Estimated by a model fitted to DFT

a Lu(10-10)/PdTe2(0001) junction was studied in estimated r2SCAN+rVV10, where its work of separation equals 2.73 J m⁻².
Within estimated r2SCAN+rVV10, an Ag2ZnSnS4(001)/InGaN2(010) [wurtzite (10-10)] junction is found to have a work of separation of 1.03 J m⁻².
Within estimated r2SCAN+rVV10, an As2SO6(001)/BaAgP(10-12) junction is found to have a work of separation of 0.8 J m⁻².
an InGaSb2(100) [zincblende (110)]/AgGaSe2(101) junction was studied in estimated r2SCAN+rVV10, where its work of separation equals 0.62 J m⁻².
a Mo3Al2C(100)/SrSe(100) junction was studied in estimated r2SCAN+rVV10 (remark: this method failed a lab check: work of separation), where its work of separation equals 1.08 J m⁻².
a WN(0001)/NaBiO3(0001) junction was studied in estimated r2SCAN+rVV10 (remark: this method failed a lab check: work of separation), where its work of separation equals 0.76 J m⁻².
a TaNi2(001)/BaMg2Bi2(10-11) junction was studied in estimated r2SCAN+rVV10 (remark: this method failed a lab check: work of separation), where its work of separation equals 1.78 J m⁻².
Within estimated r2SCAN+rVV10, Ir(111) bonded to Sn-ended Ti2SnC(0001) (remark: this method has passed no lab check, and failed one on pairs that react) is found to have a work of separation of 3.68 J m⁻².
a ZrAl3(101)/Nb3B2(100) junction was studied in estimated r2SCAN+rVV10, where its work of separation equals 4.1 J m⁻².
Within estimated r2SCAN+rVV10, Pm-3n Mo3Ge(100) on P42/mnm TaO2(100) is found to have a work of separation of 2.49 J m⁻².
a TaRu(111)/LaGa2(10-11) junction was studied in estimated r2SCAN+rVV10, where its work of separation equals 3.32 J m⁻².
a Ca3BiN(110)/AlGaAs2(112) [zincblende (110)] junction was studied in estimated r2SCAN+rVV10, where its work of separation equals 0.81 J m⁻².